Estimates for ideal, clean interfaces

According to ML-estimated r2SCAN+rVV10, PaAs₂ (001)/TiN (100) has an interfacial work of separation of 0.9 J/m^2.
At the ML-estimated r2SCAN+rVV10 level, Cr (100)/HfB₂ (112̄0) shows an interfacial work of separation of 4.2 J/m^2.
According to ML-estimated r2SCAN+rVV10, ZrS₃ (001)/B₆As (101̄1) has an interfacial work of separation of 1.1 J/m^2.
At the ML-estimated r2SCAN+rVV10 level, MgCN₂ (011̄2)/SeO₂ (100) shows an interfacial work of separation of 0.5 J/m^2.
At the ML-estimated r2SCAN+rVV10 level, TiN(001) on AlN(10−10) (wurtzite structure) (remark: this method failed its lab check) shows an interfacial work of separation of 1.6 J/m^2.
According to ML-estimated r2SCAN+rVV10, TaO₂ (100)/PtGe₂ (110) has an interfacial work of separation of 0.4 J/m^2.
According to ML-estimated r2SCAN+rVV10, Fd-3m LiGa(100) on P42/mnm RuO2(110) has an interfacial work of separation of 2.8 J/m^2.
At the ML-estimated r2SCAN+rVV10 level, K₂Te (111)/BaCu₂Se₂ (001) shows an interfacial work of separation of 0.6 J/m^2.
At the ML-estimated r2SCAN+rVV10 level, ZrTe (101̄0)/YScO₃ (100) (remark: this method failed a lab check: work of separation) shows an interfacial work of separation of 0.4 J/m^2.
At the ML-estimated r2SCAN+rVV10 level, Ni₃Se₂ (101̄1)/PbClF (001) (remark: this method failed a lab check: work of separation) shows an interfacial work of separation of 0.6 J/m^2.
At the ML-estimated r2SCAN+rVV10 level, Fe (100)/LaGa₂ (101̄2) shows an interfacial work of separation of 2.8 J/m^2.
At the ML-estimated r2SCAN+rVV10 level, TiH₂ (101)/RbHoS₂ (0001) (remark: this method failed a lab check: work of separation) shows an interfacial work of separation of 0.2 J/m^2.
At the ML-estimated r2SCAN+rVV10 level, the V (110)–MnP-structured PdSi (011) interface (remark: this method has passed no lab check, and failed one on pairs that react) shows an interfacial work of separation of 3.9 J/m^2.
According to ML-estimated r2SCAN+rVV10, Ti₂GaN (0001)/Ni₃Sn₄ (100) has an interfacial work of separation of 3.9 J/m^2.
According to ML-estimated r2SCAN+rVV10, hexagonal C (0001)/Nb₃Ge (111) has an interfacial work of separation of 0.9 J/m^2.
At the ML-estimated r2SCAN+rVV10 level, Zn (101̄0)/rhombohedral Al₂O₃ (0001) (remark: this method failed a lab check: work of separation) shows an interfacial work of separation of 0.9 J/m^2.
At the ML-estimated r2SCAN+rVV10 level, Sr (101̄0)/Ru (101̄1) shows an interfacial work of separation of 2.5 J/m^2.
According to ML-estimated r2SCAN+rVV10, MgAg (100)/Ag₂SiO₃ (001) (remark: this method failed a lab check: work of separation) has an interfacial work of separation of 2.6 J/m^2.
At the ML-estimated r2SCAN+rVV10 level, Fm-3m VH2(111) on P4/mmm PdHg(101) shows an interfacial work of separation of 1.7 J/m^2.
At the ML-estimated r2SCAN+rVV10 level, ScS (100)/Cr₅B₃ (001) shows an interfacial work of separation of 3.3 J/m^2.
According to ML-estimated r2SCAN+rVV10, R-3m PtCoO2(0001) on Pnma SrNbO3(010) has an interfacial work of separation of 3.9 J/m^2.
According to ML-estimated r2SCAN+rVV10, Fm-3m TbAs(100) on Pm-3n Nb3Te(100) has an interfacial work of separation of 2.1 J/m^2.
According to ML-estimated r2SCAN+rVV10, Ti₃SiC₂ (0001)/CaI₂ (0001) (remark: this method failed a lab check: work of separation) has an interfacial work of separation of 0.2 J/m^2.
According to ML-estimated r2SCAN+rVV10, ThP (100)/TiSi₂ (111) (Fddd) has an interfacial work of separation of 1.5 J/m^2.